Crystal	Symmetry	Case	Functional	Remark	Result
orthorhombic Cu₃SCl₂	#44	-	ML-r2SCAN+rVV10	-	predicted energy band gap 0.0 eV
rhombohedral NaBiTi₂O₆	#148	-	ML-PBE0	-	low-frequency dielectric constant 36
tetragonal SrMoO₄	#88	-	ML-r2SCAN+rVV10	-	shear modulus 39 GPa
orthorhombic SrY₂RhO₆	#31	temperature: 300 K	ML-r2SCAN	-	isotope-pure lattice thermal conductivity (LTC) 4 W m⁻¹ K⁻¹
monoclinic K₂PtBi₂O₆	#12	-	ML-r2SCAN	-	E_form -1.3 eV atom⁻¹
YAu on Ga2AsP(110)	-	-	ML-r2SCAN	-	interfacial energy σ -0.4 J/m²
interface between K(110) and litharge-type PbO(001)	-	-	ML-r2SCAN+rVV10 with HSE06 band edges	-	φBn -0.1 eV
orthorhombic RbEr₂RhS₄	#63	-	ML-r2SCAN	-	bulk modulus B0 60 GPa
monoclinic Hg₂Au₃Pd₄	#12	-	ML-r2SCAN	-	Drude plasma frequency 5.7 eV
Ba3GeO	Pnma	Mo on Ba's site	an ML model of the study of a defect (r2SCAN, against HSE06's band edges)	further charges may be stable	ΔEf of the defect at midgap under optimal growth conditions for its formation 3.2 eV
CaCrF5	Immm	-	ML-r2SCAN+U	without LO-TO splitting	highest-frequency Γ mode without LO–TO splitting 638 cm^-1
tetragonal Fr₃Pb₂F₇	#139	-	ML-HSE06	-	predicted energy band gap 4.2 eV
cubic Pd₃Al₇	#229	-	ML-r2SCAN	-	room-temperature resistivity 13 μΩ cm
Fd-3m Pd13Te3(100) on P6/mmm TaB2(10-12)	-	-	ML-r2SCAN+rVV10	this method failed a lab check	ideal work of separation 4.2 J/m²
interface between Sb(0001) and α-MoB-type MoB(110)	-	-	ML-r2SCAN+rVV10	this method failed a lab check	ideal work of separation 1.3 J/m²
monoclinic K₂Be₃O₄	#15	-	ML-r2SCAN	-	shear modulus 47 GPa
ThSnTe3	Pnma	-	ML-r2SCAN+rVV10	-	E_form -0.9 eV atom⁻¹
Ti₃Ba/a-Al₂O₃ interface	-	-	ML-r2SCAN	a learned potential made the glass	work of adhesion Wad for rigid separation 2.2 J/m²
tetragonal Fe₅AgHg₂	#139	neutral vacancy on the Ag sublattice, Ag-rich	ML-r2SCAN	-	energy of formation 0.9 eV
trigonal Rb₃NaRu₂O₈	#164	-	ML-r2SCAN	-	hole effective mass 19 m_e
O-terminated diamond(100) contacted by Pd₂Ge	-	-	ML-r2SCAN	-	interfacial energy σ -0.6 J/m²
monoclinic HgGa₂Se₂S₂	#5	(101) facet	ML-r2SCAN	-	E_surf 0.4 J/m²
trigonal GeSb₄O₇	#164	Ge vacancy (V(Ge)) diffusion, ion charge: 2, path: the easiest	ML-HSE06 on a learned potential's paths	-	migration barrier 1.6 eV
orthorhombic Tb₃ReO₇	#38	Mg substitutional on Tb	ML-HSE06	further charges may be stable; 4f levels left out	ε(0/−) − Ev 0.5 eV